Neural-network predictions for known or invented materials (not first-principles results)

formula  space group  theory  remark  result
LiAlGe₂Te₄  P2₁/c  ML-r²SCAN+D4  -  estimated band gap 1.22 eV
bilayer AgLuP2Se6  -  ML-r²SCAN+rVV10  this method failed a lab check  work of separation 0.259 J/m²
non-crystalline LaYOxNy (La:Y = 81:19, O:N = 52:48)  -  ML-r²SCAN with HSE06's shift  a learned potential made the glass; this method failed a lab check  estimated Tauc gap 2.66 eV
Tl₂TcI₂F₄  C2/m  ML-HSE06 hybrid DFT  -  estimated band gap 2.62 eV